Rough figures, taken from calculations and perturbed at random.

For single-layer MoSSe (S side down)/Pt(110), the unrelaxed work of separation expected from approximate r²SCAN+rVV10 is about 1.77 J/m².
For reference, the approximate HSE06 + spin-orbit coupling hole barrier from the first layer into the second for the Al$_{0.4375}$Ga$_{0.5625}$As$_{0.625}$P$_{0.375}$/Ge heterojunction on a (110) Ge substrate is -0.91 eV.
Applied to a substitutional phosphorus impurity at the amorphous-Ti$_{0.50}$Ge$_{0.50}$-on-Ge contact (sample 1, atomic plane 1, Ge site 3, first shell of 2 Ti and 3 Ge), approximate HSE06 + spin-orbit coupling gives the shift of the electron barrier as -0.19 eV.
Method: approximate r2SCAN; property: migration barrier (in all three dimensions); structure: W diffusing interstitially in fluorite-type calcium fluoride (Fm$\bar{3}$m, doubly positive) (remark: 4 of the search's elastic bands or relaxations gave no result, which could hide a lower path; r2SCAN's barrier changed by -0.58 eV from the smaller supercell to the larger, so it may not be converged in the cell's size; The program warned of excitonic_instability at the lowest form or on the highest hop, so an electronic state may not be the lowest; At the highest saddle the closed shell isn't the lowest electronic state); value: about 3.18 eV.
The approximate HSE06 data give the partition energy (inside Si0.5Ge0.5 less inside Ge) for F_i at the Si$_{0.5}$Ge$_{0.5}$/Ge(001) heterointerface (1.55×10¹⁴ atoms/cm²) (remark: the alloy is an ordered stand-in) as about -0.17 eV.
Going by approximate r²SCAN+rVV10 with HSE06 band edges, the valence offset (film less substrate) for cubic PbSe(110) deposited on cubic LaAlO$_{3}$(110) should be 2.59 eV.
When monoclinic As₂Te₃ (001) on an orthorhombic Ag₂BaSnSe₄ (010) substrate is treated with approximate r²SCAN+rVV10 with HSE06 band edges, the valence offset (film less substrate) is -0.2 eV.
For the GaAs/Hg$_{x}$Mg$_{1-x}$S (x = 0.3125) heterojunction on a (110) GaAs substrate (remark: this method failed a lab check: barrier for electrons), the electron barrier from the first layer into the second at the approximate HSE06 + spin-orbit coupling level of theory is -0.5 eV.
Result for Ga replacing Ge or Si at the interface between Si$_{0.5}$Ge$_{0.5}$ and the Si(110) substrate (1.19×10¹⁴ atoms/cm²) (remark: the alloy is an ordered stand-in), approximate HSE06 level, segregation energy (from the interior of Si0.5Ge0.5): 0.0 eV.
The binding energy (positive if they attract) (Fermi level at the conduction band's bottom) that approximate HSE06 assigns to the Si–vacancy complex (SiSb–VSb) in gallium antimonide (GaSb) (remark: Si_Sb–v_Sb(-2) can rearrange into a lower defect; the host may rearrange around Si_Sb–v_Sb(-2); Si_Sb–v_Sb can rearrange into a lower defect; v_Sb(-1) can rearrange into a lower defect; v_Sb can rearrange into a lower defect) is -0.13 eV.
Here the partition energy (inside Si0.75Ge0.25 less inside Si) for Cl as an interstitial at the interface of Si0.75Ge0.25 on Si(110) (1.19×10¹⁴ per cm²) (remark: the alloy is an ordered stand-in) is given by approximate HSE06 as about 0.00 eV.
The table lists the approximate r²SCAN with HSE06 band edges hole barrier for the C$_{49}$-TiSi$_{2}$/AlGaAs$_{2}$(110) interface (remark: this method failed a lab check: a barrier's change between two contacts on one III–V crystal; this method failed a lab check: a barrier's change between two nitrides or other such compounds on Si or Ge) as about 1.31 eV.
Using approximate r2SCAN, we find that the segregation energy at the deepest site for a solid solution of magnesium in ruthenium at a temperature of 550 K is -0.54 eV.
With approximate r²SCAN+rVV10 with HSE06 band edges, the conduction offset (film less substrate) for rhombohedral KPrO$_{2}$(0001) deposited on hexagonal SrTa$_{4}$O$_{11}$(11$\bar{2}$0) (remark: 4f levels left out) is about 2.03 eV.
Note on the C–Zr complex (CO–ZrAl) in sapphire (alumina): binding energy (positive if they attract) (C_O(-2) + Zr_Al(+1) → C_O–Zr_Al(-1)) with approximate r2SCAN is 2.50 eV.
In the approximate r²SCAN+rVV10 with HSE06 band edges description of monoclinic BaTi$_{2}$O$_{5}$(10$\bar{1}$) deposited on cubic Ge(110), the conduction offset (film less substrate) is about -0.1 eV.
The approximate r2SCAN value of the migration barrier (in all three dimensions) for Ga migration by the interstitial mechanism in SiGe (F-43m, ordered zinc-blende, charge +1) is 1.49 eV.
We report the approximate r2SCAN migration barrier (along [0 1 0]) for vacancy-assisted diffusion of substitutional Ga on Ti sites in anatase titanium dioxide (I4$_{1}$/amd, net charge -5) (remark: The guest and the vacancy have formal charges of one sign, so they may repel, and be kept together only by the definition) as about 1.9 eV.
